Surrogate-model predictions

[ML-HSE06] HfZrO4 (Pc), nearest-neighbor pair of N replacing an O atom and K substituting for Hf, an ordered alloy (remark: shallow levels aren't counted): transition level above valence band (0/-1) = 2.43 eV
[estimated HSE06] monoclinic HfO2, single Mn atom replacing Hf with a single Lu atom replacing Hf as its nearest neighbour (remark: shallow levels aren't counted): energy of the +1/0 transition above the valence band top = 0.7 eV
[ML-HSE06] β-Si3N4, P on Si's site next to Zn on Si's site (remark: shallow levels aren't counted): position of the -1/-3 level above the VBM = 5 eV
[ML-HSE06] crystalline InGaZnO4, with Ga and Zn ordered in rows, N interstitial paired with one Mg atom in place of a host In atom at nearest-neighbour distance (remark: shallow levels aren't counted): +2/+1 charge-state transition energy above the VBM = 0.59 eV
[ML-HSE06] wurtzite GaN, one Mn atom in an interstitial position directly beside Zn on the Ga sublattice (remark: shallow levels aren't counted): transition level above valence band (+1/0) = 2.23 eV
[surrogate HSE06] 4H-SiC, extra Li atom between lattice sites next to the P_C substitutional defect (remark: shallow levels aren't counted): +2/0 charge-state transition energy above the VBM = 2.51 eV
[ML-estimated HSE06] α-quartz SiO2, extra Fe atom between lattice sites next to Hf on the Si sublattice (remark: shallow levels aren't counted): energy of the +1/0 transition above the valence band top = 4.14 eV
[ML-estimated HSE06] A-La2O3, interstitial N atom paired with a single Nb atom replacing La at nearest-neighbour distance (remark: shallow levels aren't counted): thermodynamic +4/+3 level above the valence band = 1.63 eV
[surrogate HSE06] cubic Y2O3 (Ia-3), N substituting for O next to a W atom occupying an Y site (remark: shallow levels aren't counted): transition level above valence band (+1/0) = 3.53 eV
[ML-HSE06] bromellite (BeO), nearest-neighbour pair of Ti on the Be sublattice and a single Fe atom replacing Be (remark: shallow levels aren't counted): +2/+1 level relative to the VBM = 3.81 eV
[ML-predicted HSE06] cubic Sc2O3 (Ia-3), nearest-neighbor pair of Nb substituting for Sc and an As atom occupying a Sc site (remark: shallow levels aren't counted): thermodynamic charge transition level (+4/+2) from the valence band = 2.39 eV
[ML-HSE06] monoclinic ZrO2, single C atom replacing O next to substitutional Ba on the Zr site (remark: shallow levels aren't counted): transition level above valence band (+2/-1) = 3.34 eV
[estimated HSE06] fluorite CaF2, complex of Ge substituting for Ca and O on the F site (remark: shallow levels aren't counted): location of ε(-1/-3) above the valence band edge = 8.36 eV
[ML-predicted HSE06] 2H-MoS2 (P63/mmc), nearest-neighbor pair of a Na_i interstitial and chlorine in place of one sulfur atom (remark: shallow levels aren't counted): ε(+1/0) above the valence band maximum = 1.32 eV
[ML-HSE06] orthorhombic Si2N2O, Al_Si-Cl_O pair (remark: shallow levels aren't counted): position of the 0/-2 level above the VBM = 5.35 eV
[ML-estimated HSE06] diamond, H_C-F_i pair (remark: shallow levels aren't counted): (-2/-4) level measured from the valence band maximum = 5.16 eV